Estimates, from a fitted model

For each compound: ML-estimated band gap [eV]; ML-estimated bulk modulus K [gigapascals]; ML-estimated enthalpy of formation [eV/atom]; ML-estimated static permittivity; ML-estimated thermal conductivity κ [W/(m K)]
Ga1.7Cu0.1Se2.9: 1.95 42 -0.74 10.5 2.25
Rb4SnAs2: 0.83 16 -0.51 10.7 0.62
TiTeO: 0.38 38 -2.0 26.5 5.2
Rb3Sn2Sb3Se6S2: 1.61 18 -0.68 18.1 0.54
Ba0.75Zn0.25Pt2S3: 1.56 71 -1.0 12.9 1.71
KBe4B3Se9: 2.93 31 -0.66 7.5 3.55
Ba3B3NO10: 3.98 59 -2.7 8.3 1.99
SrSbCuSe3: 1.43 38 -0.9 21.8 0.69